These calculated values have been blurred a little, so none is exact

Crystal & Space group & System & Functional & Remark & Result \\
\hline
4H-SiC & P6₃mc, #186 & Mg_Si-Mg_Si pair & approximate HSE06 & Mg_Si–Mg_Si can rearrange into a lower defect & acceptor ionization energy (-/0) 1.07 eV \\
HfO₂ & Pca2₁, #29 & Sr_Hf-Y_Hf pair & approximate HSE06 & the host may rearrange around Sr_Hf–Y_Hf(+1); the host may rearrange around Sr_Hf(+1) & pairing energy ((Sr_Hf-Y_Hf)• formed from Sr_Hf• + Y_Hf×, positive if bound) 0.43 eV \\
monoclinic ZrO2 & P21/c & Cl on O's site next to interstitial H & approximate HSE06 & - & pairing energy ((Cl_O-Hᵢ)× formed from Cl_O• + Hᵢ′, positive if bound) 0.16 eV \\
Si & - & v_Si-v_Si pair & approximate HSE06 & - & pairing energy (neutral pair from neutral constituents, positive if bound) 2.61 eV \\
GaN & - & Be_Ga-In_Ga pair & approximate HSE06 & - & pairing energy (Fermi energy at the conduction band edge, positive if bound) -0.16 eV \\
c-BN & - & C_B-O_N pair & approximate HSE06 & - & pairing energy ((C_B-O_N)• formed from C_B× + O_N•, positive if bound) 1.78 eV \\
θ-Al₂O₃ & - & interstitial nitrogen (Nᵢ) diffusion, charge state -3 & approximate r2SCAN & - & migration barrier height along [0 1 0] 1.46 eV \\
quartz-type GeO₂ & - & Al_Ge-Si_Ge pair & approximate HSE06 & - & pairing energy ((Al_Ge-Si_Ge)• formed from Al_Ge• + Si_Ge×, positive if bound) 0.28 eV \\
HfZrO4 & Pc & Al on Zr's site next to Si on Hf's site, an ordered alloy & approximate HSE06 & the host may rearrange around Al_Zr–Si_Hf(+1) & pairing energy ((Al_Zr-Si_Hf)• formed from Al_Zr× + Si_Hf•, positive if bound) 0.44 eV \\
Ga2O3 & C2/m & Mn migration by the interstitial mechanism, β-phase, charge +3, unpaired electrons: 4 & approximate r2SCAN & - & migration barrier height along [0 1 0] 0.37 eV \\
zinc-blende GaP & F-43m & N on P's site next to N on P's site & approximate HSE06 & at or just beyond a band edge in HSE06 & (2-/-) charge transition level above the VBM 2.32 eV \\
beta-Si3N4 & P63/m & P on Si's site next to P on Si's site & approximate HSE06 & P_Si–P_Si(-6) may not be converged; some electrons of P_Si–P_Si(-6) may be the host's own; some electrons of P_Si(-3) may be the host's own & pairing energy ((P_Si-P_Si)′′′′′′ formed from P_Si′′′ + P_Si′′′, positive if bound) -1.83 eV \\